TlCd(NO2)3 (space group R3), interstitial H; ML-HSE (remark: further charges may be stable); (+1/0) donor level above the valence band 1.92 eV
a-GaAsSe (atomic ratio Ga:As:Se = 42:14:44); ML-r2SCAN+rVV10 (remark: a learned potential made the glass); Young's modulus 45.5 GPa